Estimates, from a fitted model

# ML-estimated band gap [electron volts]; ML-estimated thermal conductivity [W/(m K)]
Mg0.9Zn0.1S: 4.8 3.13
KH₃S₂O₆: 6.6 1.43
KAg₂.₈₅Cu₀.₁₅Se₂: 1.0 0.303
Al0.95In0.05Sb0.22As0.78: 1.8 12.4
HoBrO: 5.6 3.44
AlCe₄SbS₉: 2.0 0.84
Zn₆S₅Br₂: 2.9 1.97
P-1 Yb₄Bi₂PbO₁₀: 3.0 1.73
Sm1.99Er0.01CuO4: 1.7 4.60
Ba₃Bi₂P₄S₁₆: 2.5 0.79
Na2Al3CuSe6: 2.7 0.90
MgGa₂Se₀.₄S₃.₆: 3.5 2.35
R-3m Ag0.585Cu0.065Sc0.45I2: 2.3 0.425
SrCo₀.₈Fe₀.₂SO: 1.4 1.88
Li₀.₇Ni₀.₃B₃: 1.2 31.9
Bi₂Sr₂S₅: 1.3 0.95
AgNaS: 1.7 0.92
PdV₂Yb₃Cs₃S₁₂: 1.1 0.78
ErCeSe₃: 1.1 0.94
Rb1.8Li0.2Ti6O13: 3.3 2.19
In₁₂CaBa₃Se₂₂: 2.1 0.57
Cmc2₁ AgAsRhS₂: 1.0 1.39
CuRh₂P₄O₁₄: 2.2 5.4
PrNb₄.₇Ta₀.₃S₁₄: 0.9 1.16